A fitted model's guesses for materials that may not exist (not first-principles results).

TiInWAu6 intermetallic (P4/mmm, No. 123), (111)-oriented surface; ML-RPBE; OH adsorption energy (RPBE): -0.89 eV
NaAlF4 (Cmcm); ML-DFT-r2SCAN; hole effective mass m_h*: 5.3 m_0
BiB3O6 (C2/c, No. 15); ML-r²SCAN and HSE06; ε_s: 13.5
Li2TePb3O8 (P-1), S on O's site, in the growth that favours it most; ML-r²SCAN+rVV10 with HSE06 band edges (remark: further charges may be stable); formation energy with the Fermi level at midgap: 4.55 eV
cubic BeS(110) contacted by bcc Mo(100); ML-r²SCAN+rVV10 with HSE06 band edges (remark: this method failed a lab check); electron injection barrier: 1.46 eV
(Al2O3)0.351(SiO2)0.392(CaO)0.257 glass; ML-r²SCAN with HSE06's shift (remark: a learned potential made the glass; this method failed a lab check); estimated optical gap E_opt from Tauc extrapolation: 6.12 eV
NaTl2AgI4 (sodium thallium silver iodide) (P2/m, No. 10); ML-r²SCAN+rVV10; hole effective mass m_h*: 0.69 m_0
MnPaSi2O8 (Pmm2); ML-r²SCAN+U; estimated band gap: 1.29 eV
PtSnS4 (platinum tin sulfide) (P4122, No. 91), (110)-oriented surface; ML-r²SCAN+rVV10; IP: 5.90 eV
amorphous Zr57Se43 oxide; ML-r²SCAN+rVV10 (remark: a learned potential made the glass); ΔE_f: -2.55 eV atom⁻¹
Na2PdP (sodium palladium phosphide) (Cmcm, No. 63); ML-r²SCAN+rVV10; ΔH_f: -0.49 eV atom⁻¹
Ti6AuBi intermetallic (Pm-3, No. 200), (201)-oriented surface; an ML model of the study of adsorption in HSE06 (starting from r²SCAN+rVV10's structures); HSE06-calculated sulfur adsorption energy ΔE_S: -3.79 eV
Hf2Si/In2AsP(001) interface; ML-DFT-r2SCAN; specific interface energy γ_i: 0.23 J m⁻²
BiOCl monolayer/Tl(10-10) interface; ML-r²SCAN+rVV10 with HSE06 band edges (remark: this method failed a lab check); electron injection barrier: -0.38 eV
Tl2SbAsO6 (R3, No. 146); ML-DFT-HSE06; high-frequency dielectric constant: 4.08
Os(0001) on SrMoO4(112) (scheelite structure); ML-r²SCAN+rVV10 (remark: this method failed a lab check); work of separation (WoS): 0.94 J m⁻²
KNi2O4 (P6/m), (11-20) surface; ML-r²SCAN+U; IP: 4.62 eV
NbZn3/BP(110) interface; ML-DFT-r2SCAN; specific interface energy γ_i: 1.72 J m⁻²
Pt5Ga3 on c-BN(001); ML-DFT-r2SCAN; specific interface energy γ_i: 4.13 J m⁻²
InGaP (In fraction 0.9375)/AlAsSb (Sb fraction 0.125) heterojunction on InP(001); ML-HSE06 + spin-orbit coupling (remark: this method failed a lab check); E_v(In0.9375Ga0.0625P) - E_v(AlAs0.875Sb0.125): -0.20 eV
β-Al1.25In0.5Ga0.25O3/β-(Al0.25Ga0.75)2O3 heterojunction on β-Al0.75In0.5Ga0.75O3(010); an ML model of a dielectric-dependent hybrid + spin-orbit coupling (remark: this method failed a lab check); E_c(β-Al0.5Ga1.5O3) - E_c(β-Al1.25In0.5Ga0.25O3): 0.00 eV
orthorhombic CrB(010)/tetragonal InPS4(100); ML-r²SCAN+rVV10 (remark: this method failed a lab check); work of interfacial separation: 2.44 J m⁻²
FeW5 intermetallic (Cmmm, No. 65), (201)-oriented surface; ML-DFT-r2SCAN; workfunction: 4.54 eV
BaGe7N10 (Pc, No. 7), point defect Ge_N; ML-DFT-HSE06 (remark: further charges may be stable); (0/−) defect level above the top of the valence band: 2.41 eV